Surrogate-model predictions

{"compound": "low quartz (silicon dioxide)", "system": "Mg–Ga complex (Mg_{Si}–Ga_{O})", "method": "surrogate hybrid DFT (HSE06)", "remark": "shallow levels aren't counted", "trap level E_t − E_v (2-/3-) [eV]": 6.67}
{"compound": "wurtzite gallium(III) nitride", "system": "Mn–Hf complex (Mn_{i}–Hf_{Ga})", "method": "ML-hybrid DFT (HSE06)", "remark": "shallow levels aren't counted", "trap level E_t − E_v (+/0) [eV]": 3.13}